# Surrogate-model predictions (not calculations)

| Crystal | Symmetry | System | Method | Remark | Result |
|---|---|---|---|---|---|
| orthorhombic Y3Cd2C | Cmmm, orthorhombic | - | ML-DFT (r2SCAN) | - | unscreened plasma frequency ωp from the r²SCAN functional 2.84 eV |
| NiBi2 on GaAs(110) | - | - | ML-DFT (r2SCAN) | - | energy per unit interface area 0.57 J m⁻² |
| interface of SrHf0.5Zr0.5O3 with Pb0.5Sr0.5SnO3 on a (001) PrScO3 substrate | - | - | an ML model of a dielectric-dependent hybrid + SOC | this method failed a lab check | hole barrier from SrZr0.5Hf0.5O3 into Sr0.5Pb0.5SnO3 -0.97 eV |
| triclinic C18H22CaO14 | P-1, triclinic | - | ML-r²SCAN+rVV10 | - | electron effective mass 8.8 m_0 |
| hexagonal Hf | P6_3/mmc, hexagonal | dilute Ba dopant | ML-DFT (r2SCAN) | - | impurity solution energy relative to its pure element 3.07 eV |
| NaRe2O6 | Cmmm | (201) surface | ML-DFT (r2SCAN) | - | vacuum work function 4.92 eV |
| tetragonal Zn3BeSe4 | I-42m, tetragonal | Zn antisite on the Se site | ML-r²SCAN with HSE06 band edges | further charges may be stable | (+1/0) donor level above the valence band 1.64 eV |
| orthorhombic CsSbF4 | Ama2, orthorhombic | - | ML-hybrid DFT (HSE06) | - | estimated bandgap energy 5.88 eV |